| crystal | symmetry | case | functional | remark | result |
|---|---|---|---|---|---|
| cubic Ti3TaN4 | Pm-3m, no. 221 | Ti–Ta antisite pair, charge: 0 | ML-r²SCAN | - | swap energy ΔE_swap for two nearby atoms -0.34 eV |
| amorphous Sn65In21La14 oxide | - | - | ML-r²SCAN+rVV10 | a learned potential made the glass | ΔE_form -2.02 eV per atom |